LuIn(AsO4)2 in I-4m2, at 300 K by ML-r2SCAN -> monoisotopic lattice thermal conductivity 6.0 W m⁻¹ K⁻¹
Sr2PtAu3Ge4 in P-4m2 by ML-r2SCAN -> plasma frequency 5.00 eV
glassy Zn-In-Sn-W-O (cation ratio Zn:In:Sn:W = 34:28:26:12) by ML-r2SCAN with HSE06's shift (remark: a learned potential made the glass; this method failed a lab check) -> predicted optical gap E_opt from Tauc extrapolation 2.95 eV
AuZn/4H-SiC (000-1) by ML-r2SCAN with HSE06 band edges (remark: this method failed a lab check) -> n-type Schottky barrier 2.59 eV
Ac3GeS2 in Pmma, #51, (001) surface plane by ML-r2SCAN -> γ_surf 0.55 J/m^2
Cs3TaSb8 in C2, (100) surface by ML-r2SCAN+rVV10 -> ionisation energy 3.52 eV
glassy Zr30.8Hf3Si1.9Al1.5O41.5N21.4 by ML-r2SCAN with HSE06's shift (remark: a learned potential made the glass; this method failed a lab check) -> predicted optical gap E_opt from Tauc extrapolation 3.37 eV
YAlxSc1−xO3 (x = 0.5)/Sr0.5Ca0.5Sn0.25Ti0.75O3 heterojunction, pseudomorphic on SrTiO3(001) by an ML model of a dielectric-dependent hybrid + spin-orbit coupling (remark: this method failed a lab check) -> valence band offset ΔE_v (positive if lower in Sr0.5Ca0.5Sn0.25Ti0.75O3) 0.00 eV
GaCaOP in Pca21, #29 by ML-r2SCAN -> average lattice thermal conductivity κ_L at 300 K without isotope scattering (Boltzmann transport equation, r2SCAN) 5.8 W m⁻¹ K⁻¹
ZnxMg1−xTe (x = 0.75)/AlxGa1−xSb (x = 0.6875) heterojunction, pseudomorphic on InP(001) by ML-HSE06 + spin-orbit coupling (remark: this method failed a lab check) -> conduction band offset ΔE_c (positive if lower in Zn0.75Mg0.25Te) -0.35 eV
PtMo12Si3 in Pmmm, #47 by ML-r2SCAN -> plasma frequency 3.70 eV
Al2Co2TbC in I4/mmm, #139, (112) surface plane by ML-r2SCAN -> E_vac − E_F 4.12 eV